Estimates, from a fitted model

Columns: ML-estimated bandgap [electron-volts]; ML-estimated modulus of rigidity [gigapascals]; ML-estimated melting point [K]; ML-estimated volume per atom [Å³/atom]; ML-estimated thermal conductivity [W m⁻¹ K⁻¹]
K7Sm2BSb4S18 is 2.19 10.1 920 27.8 0.68
Sm0.1NbBi0.9O4 is 3.28 46.1 1400 13.55 1.22
monoclinic BaMgGe2O6 (No. 15) is 4.91 45.9 1600 13.68 2.97
K0.8Rb0.2SnAs is 0.67 15.8 920 31.7 1.33
P4Ir is 0.50 113 1700 15.85 25.9
Li2C1.2N0.8 is 3.55 31.4 930 10.46 5.5
Rb2Sc2GeSe6 is 1.72 14.9 1300 28.7 0.99
monoclinic YAgGeS4 (No. 14) is 2.56 23.3 1200 22.0 0.98
BaLiAg8AsS7 is 1.52 13.9 1000 21.2 0.231
NdYV2O8 is 3.56 47.0 2000 13.89 6.7
Na6Si2S7 is 3.69 13.1 1100 22.4 1.41
CoBr1.8Cl0.2 is 3.58 8.6 760 25.3 1.84
Zn0.92Ca0.08O is 3.29 39.2 1900 12.37 9.0
Zr0.75Ti0.25OSe is 0.78 37.4 1700 17.91 2.37
Y3NiGaS7 is 1.77 34.6 1600 20.2 1.53
AsPb3ISe4 is 1.20 14.4 890 29.2 0.405
K2NaBiCl6 is 3.21 9.3 790 29.2 0.59
SrPdS2 is 1.03 23.1 1400 22.4 2.17
SiAg8Se6 is 1.09 12.5 1100 21.9 0.247
V2SO5 is 1.32 35.8 1100 12.39 3.12
Co2NiAg2(SeO)2 is 0.77 31.1 1200 14.47 2.65
tetragonal Cu2.05Mn0.98Ge0.891Sn0.099O4 (No. 121) is 1.86 33.6 1300 12.33 2.73
Na0.32K0.68Ag2PS4 is 2.91 14.7 970 22.3 0.429
KO7P2Sm (P21/c) is 6.67 27.6 1300 14.46 1.27